Machine-learning estimates, not calculations

monoclinic HfO2, nearest-neighbor pair of a Cu_i interstitial and a Se_O substitution | ML-predicted HSE06 | energy gain upon Se_O(0) + Cu_i(+1) → Se_O–Cu_i(+1): 0.66 eV
4H-SiC, Sc_Si-Na_i pair | estimated HSE06 | binding energy of the pair in charge state 0: 0.8 eV
α-Al2O3 (R-3c), Li_Al-V_O complex | ML-predicted HSE06 | charge-neutral pair binding energy: 7.49 eV
silicon, extra Li atom between lattice sites and the C_i defect on neighbouring sites | estimated HSE06 | energy released by the reaction C_i(-1) + Li_i(+1) + e⁻ → C_i–Li_i(-1): 1.3 eV
baddeleyite (ZrO2), interstitial N with a single C interstitial as its nearest neighbour | estimated HSE06 | binding energy for C_i(+1) + N_i(0) → C_i–N_i(+1): 2.48 eV